Surrogate-model predictions for possibly hypothetical materials (not first-principles results):

ML-r2SCAN+rVV10 run on non-crystalline (B2O3)0.408(MgO)0.592 (remark: a learned potential made the glass) finished: density = 2.49 g/cm³
ML-DFT-r2SCAN run on Fe2Si6Ga in #8 finished: bulk modulus = 146 GPa
ML-r2SCAN with HSE06 band edges run on ZrB2/O-terminated diamond(110) Schottky contact (remark: this method failed a lab check) finished: electron barrier = 3.18 eV
ML-r2SCAN+rVV10 run on Rb2NbI5Cl in #107 finished: mean electron effective mass = 1.38 electron masses
ML-DFT-r2SCAN run on LiRbGeO3 in #2 finished: hole mass = 8.0 m_e
ML-DFT-r2SCAN run on Li2MgCdAl2P4 in #82 finished: electronic permittivity = 7.36
ML-r2SCAN+rVV10 run on SrPdZrS3 in #11, (10-2) slab finished: surface energy = 0.75 J/m²
ML-DFT-r2SCAN run on non-crystalline Ag46Te9Se45 (at.%) (remark: a learned potential made the glass) finished: static dielectric constant = 22.0